Machine-learning estimates for possibly hypothetical materials (not simulated directly)

When K2Sc2HfTe6 (C2/m) is calculated with ML-G0W0 with spin-orbit coupling, the estimated electronic band gap is 1.4 eV.
We ran ML-r2SCAN on a-Si0.5Ga0.3Sc0.2OxNy (N/(N+O) = 0.4) (remark: a learned potential made the glass) and found that its estimated band gap including tail states is 3.0 eV.
We ran ML-r2SCAN on the HfVAu(101) surface (Imma) and found that its γ_surf is 2.0 J m-2.
We ran ML-r2SCAN on a neutral N monovacancy (VN) in Y5N4 (I4/mmm) (N-rich growth conditions) and found that its E_form is 4.3 eV.
When Mg vacancy diffusion in magnesium carbodiimide (I-42d) (ion charge: 2, path: the easiest) is calculated with ML-r2SCAN on a learned potential's paths, the diffusion barrier is 0.7 eV.
When the Tb4Sc9Sn9Pd7Pb2(100) surface (P4/mbm) is calculated with ML-RPBE, the H adsorption energy (RPBE) is -0.6 eV.
We ran ML-r2SCAN with HSE06's shift on a-Y0.48Si0.4B0.12OxNy (N/(N+O) = 0.24) (remark: a learned potential made the glass; this method failed a lab check) and found that its estimated Tauc band gap is 4.8 eV.
When a-Al0.54Si0.24La0.22O1.62 is calculated with ML-r2SCAN (remark: a learned potential made the glass), the estimated band gap including tail states is 4.3 eV.
We ran ML-HSE06 on V2SiO6 (P1) and found that its optical permittivity ε_opt is 4.5.
We ran ML-r2SCAN on Sr2HfAg35Pt (P-43n) and found that its estimated electronic band gap is 0.0 eV.
When a dilute Nb dopant in chromium metal (Im-3m) is calculated with ML-r2SCAN, the dissolution energy from the elemental solute is 0.8 eV.
We ran ML-r2SCAN on Mo(ClO2)2·H2O (P65) and found that its mh* is 10 m_e.